crystal & symmetry & case & functional & remark & ionization potential [eV] \\
\hline
Na₇BeAl₇Pb₇F₄₄(20-3) surface & Cm & from the bulk band edges & ML-r2SCAN & - & 7.96 \\
Ba₃AlO₃NH₂(010) surface & Cmce & from the bulk band edges & ML-r2SCAN & - & 2.94 \\
Na₂MgS₂(121) surface & Ibam & from the bulk band edges & ML-HSE06 & - & 5.25 \\
Mg₂CdZnS₄(102) surface & I-42m & from the bulk band edges & ML-r2SCAN & - & 6.56 \\
La₂ZrSe₅(100) surface & Pnma & from the bulk band edges & ML-HSE06 & - & 4.98 \\
Rb₂H₇As₃O₉(001) surface & P-1 & from the bulk band edges & ML-r2SCAN & - & 6.54 \\
MoAuGeP₃(0001) surface & R3m & from the bulk band edges & ML-r2SCAN & - & 4.69 \\
Ge₂WN₄(10-10) surface & P6₃/mmc & from the bulk band edges & ML-r2SCAN & - & 4.89 \\
NaBeF3 & C2/c & (100) surface, from the bulk band edges & ML-r2SCAN & - & 8.75 \\
Li₅MgZnAs₃(001) surface & Cm & from the bulk band edges & ML-r2SCAN & - & 3.40 \\
LiTmP₄O₁₂(100) surface & C2/c & from the bulk band edges & ML-HSE06 & 4f levels left out & 10.11 \\
Pb₂CaSnS₄(001) surface & P2/m & from the bulk band edges & ML-r2SCAN+rVV10 & - & 3.74 \\
Y₂V₄O₁₃(010) surface & C222₁ & from the bulk band edges & ML-HSE06 & - & 9.85 \\
triclinic potassium gadolinium double molybdate(01-1) surface & - & from the bulk band edges & ML-HSE06 & - & 8.30 \\
FrMnHV₃O₁₀(110) surface & C2/c & from the bulk band edges & ML-HSE06 & - & 7.39 \\
ordered Zr₀.₂₅Ti₀.₇₅O₂(22-1) surface & C2/c & from the bulk band edges & ML-r2SCAN & - & 7.59 \\